The (11-1) facet of monoclinic IrMo (P2_1/m, #11) was studied in ML-r²SCAN, where its WF equals 4.7 eV.
tetragonal Ca2O3 (I4_1/amd, #141) was studied in ML-HSE06, where its predicted energy gap equals 4.7 eV.
Within ML-r²SCAN, orthorhombic MoZn2AlO6 (Fdd2, #43) is found to have an E_f of -2.1 eV/atom.
Within ML-r²SCAN, Sc2SnS4 (Cmcm) is found to have a bulk modulus B0 of 67 GPa.
Within ML-r²SCAN, monoclinic Mg8Si3PRh8 (P2/m, #10) is found to have an E_f of -0.7 eV/atom.
perovskite GaHoO3 (T = 300 K) was studied in ML-r²SCAN+U, where its κL (isotopically pure) equals 7 W/mK.
Within ML-r²SCAN, monoclinic Pt6Pd15Cu3Mg2Se2 (P2_1/m, #11) is found to have a bulk modulus B0 of 171 GPa.
Within ML-r²SCAN, quasi-harmonic to first order, FeTaAl (P3m1) is found to have a mean linear thermal expansion coefficient at room temperature from r2SCAN of 8 ×10⁻⁶ K⁻¹.
Within ML-r²SCAN, cubic Cu3Nb5 (Im-3m, #229) is found to have a bulk modulus B0 of 173 GPa.
monoclinic W3B2 (Cm, #8) was studied in ML-PBEsol, where its intrinsic resistivity at 300 K equals 22 μΩ-cm.
The (110) facet of triclinic CuCd2V2O8 (P-1, #2) (from the bulk band edges) was studied in ML-HSE06, where its E_vac − E_VBM equals 7.9 eV.
Within ML-r²SCAN+rVV10, single-layer PtTe2 supported on Cd(0001) is found to have an unrelaxed work of adhesion of 0.6 J m⁻².
I-42d CdSnP2(110) on Fm-3m BaS(100) was studied in ML-r²SCAN+rVV10 with HSE06 band edges, where its valence band discontinuity ΔEv (positive if higher in CdSnP2) equals 1.1 eV.
Within ML-r²SCAN, hexagonal AcTlO3 (P6_3cm, #185) is found to have an isotope-pure κph at room temperature, averaged over directions (BTE, r2SCAN) of 6 W/mK.
monoclinic Na2Si7As6 (P2_1/m, #11) was studied in ML-HSE06, where its ε∞ equals 8.
Hf2Pd on top of Ge(001) was studied in ML-r²SCAN, where its interfacial energy equals 0.3 J m⁻².